Task: estimate the ML-r2SCAN+rVV10 with HSE06 band edges result for I4/mcm W2B(101) on P42/mnm ZnF2(101) (remark: this method failed a lab check).
Answer: electron Schottky barrier 1.51 eV

Task: estimate the ML-r2SCAN+rVV10 with HSE06 band edges result for a LaMg3(111) (Fm-3m) contact on YCuO2(11-20) (P63/mmc) (remark: this method failed a lab check).
Answer: electron Schottky barrier 1.07 eV

Q: What does ML-r2SCAN+rVV10 with HSE06 band edges give for a LaSn3(110) (Pm-3m) contact on SrTiO3(110) (Pm-3m) (remark: this method failed a lab check)?
A: The electron Schottky barrier is 0.10 eV.

Q: What does ML-r2SCAN+rVV10 with HSE06 band edges give for P63/mmc C(0001) on C2/m Lu2Si2O7(110) (remark: this method failed a lab check)?
A: The electron Schottky barrier is 3.14 eV.

Q: What does ML-r2SCAN+rVV10 with HSE06 band edges give for P4/mmm FeNi(101) on Pnnm OsAs2(001) (remark: this method failed a lab check)?
A: The electron Schottky barrier is 0.77 eV.

Task: estimate the ML-r2SCAN+rVV10 with HSE06 band edges result for a Co2Si(100) (Pnma) contact on Gd3NbO7(010) (Cmcm) (remark: this method failed a lab check; 4f levels left out).
Answer: electron Schottky barrier 1.64 eV

Task: estimate the ML-r2SCAN+rVV10 with HSE06 band edges result for a Pt2Si(100) (I4/mmm) contact on CaF2(110) (Fm-3m) (remark: this method failed a lab check).
Answer: electron Schottky barrier 4.49 eV

Task: estimate the ML-r2SCAN+rVV10 with HSE06 band edges result for a MgPd(110) (Pm-3m) contact on MgO(100) (Fm-3m), fit 2 (remark: this method failed a lab check).
Answer: electron Schottky barrier 3.23 eV

Q: What does ML-r2SCAN+rVV10 with HSE06 band edges give for an IrO2(110) (P42/mnm) contact on MoO3(100) (Pnma) (remark: this method failed a lab check)?
A: The electron Schottky barrier is 0.39 eV.

Task: estimate the ML-r2SCAN+rVV10 with HSE06 band edges result for a NbPd3(101) (I4/mmm) contact on Ca4As2O(001) (I4/mmm) (remark: this method failed a lab check).
Answer: electron Schottky barrier 0.43 eV

Q: What does ML-r2SCAN+rVV10 with HSE06 band edges give for a NbRh3(110) (Pm-3m) contact on Zr2N2S(0001) (P63/mmc) (remark: this method failed a lab check)?
A: The electron Schottky barrier is 0.12 eV.

Q: What does ML-r2SCAN+rVV10 with HSE06 band edges give for a W(111) (Pm-3n) contact on BeSe(110) (F-43m) (remark: this method failed a lab check)?
A: The electron Schottky barrier is 1.41 eV.

Q: What does ML-r2SCAN+rVV10 with HSE06 band edges give for an Au(111) (Fm-3m) contact on ScAlN2(100) (Pmc21) [wurtzite (11-20)], fit 2 (remark: this method failed a lab check)?
A: The electron Schottky barrier is 2.72 eV.

Q: What does ML-r2SCAN+rVV10 with HSE06 band edges give for a ScSe(100) (Fm-3m) contact on SnTe(110) (Fm-3m) (remark: this method failed a lab check)?
A: The electron Schottky barrier is -0.05 eV.

Q: What does ML-r2SCAN+rVV10 with HSE06 band edges give for a Ti5Al2C3(0001) (R-3m) contact on SnO(001) (P4/nmm), fit 2 (remark: this method failed a lab check)?
A: The electron Schottky barrier is -0.13 eV.

Task: estimate the ML-r2SCAN+rVV10 with HSE06 band edges result for Fddd TiGe2(010) on I-42m Cu2WS4(001) (remark: this method failed a lab check).
Answer: electron Schottky barrier 0.59 eV

Task: estimate the ML-r2SCAN+rVV10 with HSE06 band edges result for Fm-3m Co(111) on Pnma Ca2SiO4(100) (remark: this method failed a lab check).
Answer: electron Schottky barrier 2.63 eV

Q: What does ML-r2SCAN+rVV10 with HSE06 band edges give for an YSi(111) (Cmcm) contact on NaBr(100) (Fm-3m) (remark: this method failed a lab check)?
A: The electron Schottky barrier is 1.36 eV.

Q: What does ML-r2SCAN+rVV10 with HSE06 band edges give for a PtCoO2(01-12) (R-3m) contact on SrTa2O6(100) (Pnma) (remark: this method failed a lab check)?
A: The electron Schottky barrier is 1.10 eV.

Task: estimate the ML-r2SCAN+rVV10 with HSE06 band edges result for an YbPd(111) (Pm-3m) contact on Bi2Te3(0001) (R-3m) (remark: this method failed a lab check).
Answer: electron Schottky barrier -0.66 eV

Task: estimate the ML-r2SCAN+rVV10 with HSE06 band edges result for a ScPd3(100) (Pm-3m) contact on La2O3(01-11) (P-3m1) (remark: this method failed a lab check).
Answer: electron Schottky barrier 1.87 eV

Task: estimate the ML-r2SCAN+rVV10 with HSE06 band edges result for a FePd(001) (P4/mmm) contact on BeO(10-10) (P63mc) (remark: this method failed a lab check).
Answer: electron Schottky barrier 4.81 eV

Q: What does ML-r2SCAN+rVV10 with HSE06 band edges give for a TiW(100) (Fd-3m) [bcc (100)] contact on BaZrO3(100) (Pm-3m) (remark: this method failed a lab check)?
A: The electron Schottky barrier is 0.81 eV.

Q: What does ML-r2SCAN+rVV10 with HSE06 band edges give for a Nb3Au(100) (Pm-3n) contact on ScNiSb(110) (F-43m) (remark: this method failed a lab check)?
A: The electron Schottky barrier is 0.25 eV.

Q: What does ML-r2SCAN+rVV10 with HSE06 band edges give for a Nb(110) (Im-3m) contact on K3P(10-10) (P63/mmc), fit 2 (remark: this method failed a lab check)?
A: The electron Schottky barrier is 0.10 eV.

Q: What does ML-r2SCAN+rVV10 with HSE06 band edges give for a PtCoO2(01-12) (R-3m) contact on SrTe(100) (Fm-3m) (remark: this method failed a lab check)?
A: The electron Schottky barrier is 1.38 eV.

Task: estimate the ML-r2SCAN+rVV10 with HSE06 band edges result for a TiSi(001) (Pnma) contact on NaRhO2(0001) (R-3m) (remark: this method failed a lab check).
Answer: electron Schottky barrier 1.94 eV

Q: What does ML-r2SCAN+rVV10 with HSE06 band edges give for a Co(111) (Fm-3m) contact on GeSe(100) (Pnma) (remark: this method failed a lab check)?
A: The electron Schottky barrier is 0.43 eV.

Q: What does ML-r2SCAN+rVV10 with HSE06 band edges give for I41md NbAs(103) on I-42d AgGaS2(101) (remark: this method failed a lab check)?
A: The electron Schottky barrier is 1.02 eV.

Q: What does ML-r2SCAN+rVV10 with HSE06 band edges give for a FeNi3(110) (Pm-3m) contact on SnTe(110) (Fm-3m) (remark: this method failed a lab check)?
A: The electron Schottky barrier is 0.28 eV.

Task: estimate the ML-r2SCAN+rVV10 with HSE06 band edges result for Pm-3m LuMg(110) on Ibam Ba2ZnBi2(110) (remark: this method failed a lab check).
Answer: electron Schottky barrier 0.05 eV

Task: estimate the ML-r2SCAN+rVV10 with HSE06 band edges result for I41md TaAs(001) on Cmce P(010) (remark: this method failed a lab check).
Answer: electron Schottky barrier 0.28 eV